Machine-learning estimates, not calculations

tetragonal WO3 (001)/cubic LaAlO3 (100) stack | estimated r2SCAN+rVV10 | work of separation W_sep 1.34 J/m²